Machine-learning estimates for materials that may not exist

AlSb₀.₈₁₂₅As₀.₁₈₇₅/In₀.₂₅Al₀.₂₅Ga₀.₅As₀.₅Sb₀.₅ heterojunction grown on GaSb(110) / ML-HSE06+SOC (remark: this method failed a lab check) / conduction band lineup (In₀.₂₅Al₀.₂₅Ga₀.₅As₀.₅Sb₀.₅ measured from AlAs₀.₁₈₇₅Sb₀.₈₁₂₅) -0.8 eV
R-3m LiPb(01-12) on R-3m Sr2NBr(0001) / ML-r2SCAN+rVV10 with HSE06 band edges (remark: this method failed a lab check) / φ_Bn 1.1 eV